glassy 57.5In$_2$O$_3$·31.1K$_2$O·11.3ZrO$_2$
functional: ML-r2SCAN+rVV10
remark: a learned potential made the glass
energy of formation: -2.0 eV/atom

Bi$_2$GeTe$_4$(0001)/TbMg(110) interface
functional: ML-r2SCAN+rVV10
remark: this method failed a lab check
work of interfacial separation: 1.7 J/m²